Machine-learning estimates, not calculations

ML-predicted HSE06 run on bulk 2H-MoS2, C_S-Sn_Mo pair finished: defect-pair binding energy for C_S(0) + Sn_Mo(-1) → C_S–Sn_Mo(-1) = 0.61 eV
estimated HSE06 run on rock-salt MgO, complex of fluorine substituting for oxygen and phosphorus substituting for oxygen finished: binding energy with the Fermi level at mid-gap = 0.69 eV
ML-r2SCAN run on Au, Ge_Au + V_Au complex, fcc finished: rate-limiting migration barrier = 0.29 eV
ML-HSE06 run on monoclinic ZrO2, In_Zr-La_Zr pair finished: binding energy for In_Zr(-1) + La_Zr(-1) → In_Zr–La_Zr(-2) = -0.03 eV
ML-HSE06 run on theta-Al2O3, complex of Br in place of one O atom and Si in place of one Al atom finished: pair binding energy for a Fermi level at the valence band's top = -0.76 eV
ML-r2SCAN run on ZnS (space group F-43m), interstitial Pt [+2], zinc-blende finished: migration barrier = 0.93 eV
ML-HSE06 run on rutile SnO2 (space group P42/mnm), complex of N replacing an O atom and W in place of one Sn atom finished: binding energy associated with N_O(0) + W_Sn(+1) → N_O–W_Sn(+1) = 1.51 eV
ML-estimated HSE06 run on diamond-cubic Ge (space group Fd-3m), Zn atom occupying a Ge site beside an Al atom occupying a Ge site finished: charge-neutral pair binding energy = -0.13 eV